However they are worded, all statements below give machine-learned estimates of the named method's results, not calculations or measurements. Some random noise has been added.

The surrogate HSE06 prediction for the defect-pair binding energy of germanium with substitutional W on the Ge site sitting right next to a single Nb atom replacing Ge (remark: all defects neutral) is about 1.7 eV.
We report the surrogate r2SCAN relaxed work of separation (impurity left on the energetically preferred surface) for a film of Cu(111) on NiSi(011) (MnP structure) with 3.8e14 Cl atoms per square centimetre at the interface (remark: not checked against measurements) as about 0.50 J/m2.
When an interstitial Pt atom placed at the VGe2-on-Si(111) interface (remark: an idealized interface) is treated with surrogate r2SCAN, the segregation energy (final minus initial energy as the dopant leaves the semiconductor interior for the best interface site) is -2.06 eV.
In this work, the relaxed work of separation (impurity left on the energetically preferred surface) for the Ru(0001)/corundum-type In2O3(0001) junction incorporating 1.1e15 F atoms per square centimetre (remark: not checked against measurements) at the surrogate r2SCAN level is 0.5 J/m2.
Density functional theory with surrogate r2SCAN puts the relaxed separation work (lower of the values for leaving the impurity on the film or on the substrate) for the interface between TiN(001) and C49-type TiSi2(111) containing 1.3e15 atoms/cm² of H (remark: not checked against measurements) at 0.17 J/m².
For CuAu(101) on Hf-ended HfB2(0001) (aluminium diboride structure) with Al at 3/4 monolayer coverage where the two meet (remark: this method has passed no lab check, and failed one on pairs that react), the work of separation at the surrogate r2SCAN+rVV10 level of theory is about 2.94 J/m2.
For a system consisting of the complex formed when the Li interstitial joins the vacancy-dopant cluster Ga3V in Si, the surrogate HSE06 interstitial detachment energy (cost of moving the added interstitial far from the cluster, all species neutral) is about 1.38 eV.
Surrogate HSE06 puts the pair binding energy (neutral charge states, negative if unbound) for the 1NN complex of an interstitial Mo atom with vanadium on the Sn sublattice in SnO (P4/nmm) at 0.7 eV.
For Mn at an interstitial site sitting between the amorphous Sc0.6La0.4O1.5 film and the Si(001) surface (remark: an idealized interface; a learned potential made the glass), the minimum segregation energy (interface minus semiconductor interior, at the most favourable site) expected from surrogate r2SCAN is -0.1 eV.
Here the pairing energy (isolated neutral defects minus neutral pair, positive if bound) for Si containing Pt at a site normally held by Si and the Zr_i defect as nearest neighbours is given by surrogate HSE06 as 1.4 eV.
The surrogate r2SCAN functional places the relaxed separation energy per unit area for TiN(001) bonded to FeSi-type CoSi(001) with a sheet density of 1.3e15 O atoms per cm² in between (remark: not checked against measurements) at 2.0 J/m2.
Next is the Fe_i defect attached to the vacancy-centred Al4V cluster in silicon (remark: all defects neutral), where surrogate HSE06 puts the interstitial-to-cluster binding energy at 2.4 eV.
In surrogate HSE06, the defect-pair binding energy (all species neutral, positive for attraction) associated with the nearest-neighbour pair of S substituting for Te and W at an interstitial site in zinc-blende ZnTe is 0.0 eV.
For Au on the Ga sublattice as a nearest neighbour of an empty As lattice site in In0.5Ga0.5As, with In and Ga in alternate (001) planes (the real alloy is mostly random), we find the surrogate HSE06 pair binding energy (neutral charge states, negative if unbound) to be 0.96 eV.
Density functional theory with surrogate r2SCAN+rVV10 puts the work of separation for Au(111) on Nb-ended aluminium diboride-type NbB2(0001) with N at 3.0 atoms per nm² where the two meet (remark: this method has passed no lab check, and failed one on pairs that react) at 2.7 J/m2.
For the vacancy-dopant cluster As2BV in silicon, the surrogate HSE06 overall cluster binding energy (all species neutral, positive when more stable than the fully separated parts) is 3.8 eV.
Within surrogate r2SCAN, the interfacial work of separation (both surfaces relaxed, impurity retained by the one that binds it more strongly) for the Sb(0001)-on-Ta2Si(101) (CuAl2 structure) interface carrying 1.3e15 B atoms per square centimetre (remark: not checked against measurements) comes to 0.6 J/m2.
The short answer is that the surrogate r2SCAN interfacial dopant segregation energy for N substituting for Si sitting between the Hf3Si2 (U3Si2 type) film and the Si(111) surface (remark: an idealized interface) is about -3.0 eV.
